Estimates, from a fitted model

For each compound: ML-estimated highest phonon frequency [THz]; ML-estimated shear modulus [gigapascals]; ML-estimated hardness [GPa]; ML-estimated enthalpy of formation ΔH_f [eV/atom]; ML-estimated bulk modulus K [GPa]
Sb0.9Bi0.1, 4.45, 20.5, 0.62, -0.04, 40.0
Na6Nd2Co3W6O27, 26.7, 48.4, 5.6, -2.35, 111
TbSe2, 6.27, 39.0, 2.56, -1.75, 80
Cs3TbI6, 4.24, 5.1, 0.51, -1.75, 10.4
K3MgBr5, 7.22, 8.8, 0.305, -2.00, 16.6
CuNi2O6W, 24.5, 70, 8.5, -1.59, 165
HfSnTe4, 5.85, 17.7, 1.57, -0.60, 28.1
NaTaWO6, 30.0, 59, 6.1, -2.57, 111